Estimates for ideal, clean interfaces

Pt2Ge(10-11) on top of SrSn(010)
functional: surrogate r²SCAN+rVV10
work of separation: 2.07 J/m²

Nb3Sn(111) on top of Rb2TeCl6(111)
functional: surrogate r²SCAN+rVV10
remark: this method failed a lab check: work of separation
work of separation: 1.6 J/m²